Formula & Space group & Method & Distance to the next valence band of its spin [eV] \\
\hline
Ba2CrFeS21 & R3c & ML-r2SCAN & 0.005 \\
Co$_{3}$Al$_{3}$Sb$_{2}$O$_{16}$ & P1, #1 & ML-r²SCAN+U & 0.055 \\
K2CdNp3O12 & C2/m & ML-r2SCAN & 0.448 \\
Sr$_{2}$BiCu$_{2}$GaO$_{7}$ & P2$_{1}$, #4 & ML-r2SCAN & 0.003 \\
TiVMoO$_{5}$F$_{4}$ & P$\bar{1}$, #2 & ML-r²SCAN+U & 0.409 \\
RbFeSnO$_{6}$ & P312, #149 & ML-r²SCAN+U & 0.049 \\
CrBr$_{2}$Cl & C2/m, #12 & ML-r²SCAN+U+rVV10 & 0.106 \\
NiPo$_{2}$As$_{4}$P$_{8}$N$_{36}$ & R$\bar{3}$, #148 & ML-r²SCAN+U & 0.093 \\